Surrogate-model predictions

{"formula": "orthorhombic Sc2Te3 (001)/cubic Ge (100)", "xc": "ML-predicted r2SCAN+rVV10", "separation work [J m⁻²]": 0.7}
{"formula": "rhombohedral Bi (01-12)/face-centered cubic Pd (100)", "xc": "ML-predicted r2SCAN+rVV10", "separation work [J m⁻²]": 2.7}